ML-HSE06 hybrid DFT gives melt-quenched amorphous Ge18Si6Se40S36 (remark: a learned potential made the glass) a predicted bandgap energy with band tails omitted of 2.8 eV. ML-HSE06 hybrid DFT gives BaCa6O17P4 (R-3m) an ion-clamped dielectric constant of 2.8. ML-r2SCAN+rVV10 with HSE06 band edges gives P41212 SiO2(101) on C2/c Nb2O5(100) a valence band offset ΔE_v (positive if lower in Nb2O5) of -0.6 eV. ML-r2SCAN meta-GGA predicts that melt-quenched amorphous La0.45Si0.32Ta0.23O0.965N0.617 (remark: a learned potential made the glass) has a predicted gap with tail states of 2.9 eV. ML-r2SCAN meta-GGA gives the (0 1 0) facet of PtZrF6 (P2/c) an ionization energy of 7.3 eV. ML-HSE06 hybrid DFT gives FBi4Ag3W8O32 (P-1) a predicted band gap E_g of 2.2 eV. ML-r2SCAN+U gives CoTi6HfAsO16 (P312) an average electron effective mass of 5 m_e. ML-r2SCAN+rVV10 gives molybdenum disilicide-type tungsten disilicide (001) with a tin (100) overlayer (remark: this method failed a lab check) a work of interfacial separation per unit area of 1.7 J m⁻². ML-r2SCAN meta-GGA gives the (001) surface of FrNbO3 (P-1) (from the bulk band edges) an ionization energy of 4.5 eV. ML-GGA-PBEsol gives Bi4CuBe3Ti12N10 (P-62m) a bulk resistivity at room temperature of 31 μΩ cm. ML-r2SCAN+rVV10 predicts that an I4/mmm titanium trialuminide (001)/I4/mmm barium peroxide (001) stack (remark: this method failed a lab check) has an interface separation energy of 5.7 J m⁻². ML-r2SCAN+rVV10 gives ZnCd3Te4 (I-42m) a predicted band gap E_g of 1.3 eV. ML-r2SCAN meta-GGA gives melt-quenched amorphous Al0.72Zr0.14Hf0.11Y0.03O0.713N0.608 (remark: a learned potential made the glass) a low-frequency dielectric constant of 14. ML-r2SCAN+rVV10 predicts that LaNa2KBr6 (P-1) has an average electron effective mass of 27 m_e. ML-HSE06 hybrid DFT gives Sc2La4O9 (P21/c) (remark: without LO-TO splitting) a highest phonon wavenumber at q = 0 (without LO–TO splitting) of 698 cm-1. an ML model of the study of a defect (r2SCAN, against HSE06's band edges, with one trapped carrier's self-interaction removed) predicts that interstitial chlorine (Cl_i) in Sn2ZrO6 (P-31m) (remark: further charges may be stable) has an E_form (mid-gap Fermi level, growth conditions favoring the defect) of 5.5 eV.